These calculated values have been blurred a little, so none is exact.

With approximate r²SCAN, the activation energy of diffusion for Nb-vacancy-assisted migration of Nb-site Co in bcc columbium (Im-3m) is about 3.91 eV.
With the approximate r²SCAN functional, the activation energy of diffusion for Rh-vacancy-assisted migration of Rh-site Ag in fcc elemental rhodium (Fm-3m) works out to about 3.04 eV.
The approximate r²SCAN data give the activation energy of diffusion for Al migration by the vacancy mechanism in Pt (Fm-3m, fcc, on Pt's site, paired with a vacancy of Pt) as 1.60 eV.
For Rh-vacancy-assisted migration of Rh-site Cu in fcc elemental rhodium (Fm-3m), the activation energy of diffusion expected from approximate r²SCAN is 3.7 eV.
For a system consisting of Ag migration by the vacancy mechanism in Ti (P63/mmc, hcp, on Ti's site, paired with a vacancy of Ti), the approximate r²SCAN activation energy of diffusion is 3.49 eV.
